formula	symmetry	functional	integrated intensity of the strongest infrared absorption band [km/mol]
VInF$_{6}$	P$\bar{1}$	ML-r2SCAN+U and HSE06	742
Sr$_{7}$Co$_{3}$Bi$_{2}$Sb$_{2}$O$_{20}$	P1	ML-r2SCAN+U and HSE06	2483